We used a machine-learned model to estimate what the named method would give for every value below; these are not calculations or measurements. Some random noise has been added.

The surrogate r2SCAN+rVV10 value of the relaxed separation work (lower of the values for leaving the impurity on the film or on the substrate) for Ag(001) on paratellurite-type TeO2(101) with 0.40 ML of H trapped beneath the film (remark: this method failed a lab check: a work of adhesion's change between two substrates) is 0.27 J/m².
Estimated relaxed work of adhesion for ZrC(110) (rock salt structure) covered first with F impurities at 4.8e14 cm⁻² and then with Mo(110) (remark: this method has passed no lab check, and failed one on pairs that react) (surrogate r2SCAN+rVV10): 2.4 J/m2.
For the Cr(110)/β-silicon nitride-type Si3N4(10-10) boundary decorated with H impurities at 9.1e14 cm⁻² (remark: not checked against measurements), surrogate r2SCAN gives the impurity-modified work of separation as 2.2 J/m2.
Note that the surrogate r2SCAN+rVV10 separation energy per unit area (after relaxation, impurity kept on the side that minimizes the energy) for the Pb(111)/RuB2(110) (ruthenium diboride structure) interface after the addition of an amount of B equivalent to 1.50 ML (remark: this method has passed no lab check, and failed one on pairs that react) is about 1.21 J/m².
Checked the surrogate r2SCAN relaxed interfacial work of separation for Ta-ended ε-Fe2N-type Ta2N(0001) coated with Au(111), with S at 13.5 atoms per nm² at the boundary (remark: not checked against measurements) and got 0.5 J/m2.
The short answer is that the surrogate r2SCAN relaxed work of separation (impurity left on the energetically preferred surface) for TiN(001) in contact with SiO2(001) (α-cristobalite structure) across an interface containing 6.3e14 O atoms per square centimetre (remark: not checked against measurements) is about 1.71 J/m2.
For an overlayer of Cr(110) on baddeleyite-type HfO2(111) with 1.0e15 N atoms per square centimetre at the buried interface (remark: not checked against measurements), surrogate r2SCAN gives the relaxed separation work (lower of the values for leaving the impurity on the film or on the substrate) as about 1.18 J/m².
For reference, the surrogate r2SCAN relaxed separation work (lower of the values for leaving the impurity on the film or on the substrate) for Al(111) on MgB-ended MgB2(10-14) (aluminium diboride structure) with 6.8 atoms/nm² of N between them (remark: not checked against measurements) is 2.3 J/m2.
The entry for Au(111) on lithium niobate-type LiNbO3(11-20) with Cl at a coverage of 1/3 ML between them (remark: this method failed a lab check: a work of adhesion's change between two substrates) records the surrogate r2SCAN+rVV10 work of separation as about 0.3 J/m2.
Estimated work of separation (relaxed, with the impurity staying on whichever surface gives the lower energy) for a film of AgMg(110) on LaScO3(100) (orthorhombic perovskite structure) with 8.7 H atoms per square nanometre at the interface (remark: not checked against measurements) (surrogate r2SCAN): 0.88 J/m2.
[surrogate r2SCAN] The film-substrate work of separation (including relaxation, with the impurity remaining on the surface where it is more stable) for Sb(0001)/C-ended W2C(110) (ζ-Fe2N structure) with B at an areal density of 13.4 nm^-2 between film and substrate (remark: not checked against measurements) is 0.6 J/m².
Evaluating the relaxed separation work (lower of the values for leaving the impurity on the film or on the substrate) for Cu(001) on CoSi(110) (FeSi structure) with an amount of Cl equivalent to 0.22 ML trapped beneath the film (remark: not checked against measurements) with surrogate r2SCAN gives about 0.8 J/m².
We consider the CuAu(101)/Cu2O(111) (cuprite structure) junction incorporating 7.5e14 atoms/cm² of F (remark: not checked against measurements), for which the surrogate r2SCAN relaxed work of adhesion is 0.8 J/m².
The surrogate r2SCAN+rVV10 value of the relaxed interfacial work of separation for the Ir(001)/LiYF4(112) (scheelite structure) interface with P at 7.5 atoms per nm² (remark: this method failed a lab check: a work of adhesion's change between two substrates) is about 0.4 J/m².
Q: What is the surrogate r2SCAN+rVV10 relaxed work of separation for RuAl(110) on Hf-ended SrHfO3(101) (orthorhombic perovskite structure) with 8.3 atoms/nm² of S between them (remark: this method failed a lab check: a work of adhesion's change between two substrates)? A: 0.7 J/m2.
Property: separation energy per unit area (after relaxation, impurity kept on the side that minimizes the energy); system: TiN(001) on Al-ended Ti2AlC(0001) (211 MAX structure) with a sheet density of 1.1e15 S atoms per cm² trapped beneath the film (remark: not checked against measurements); surrogate r2SCAN value: 0.5 J/m2.
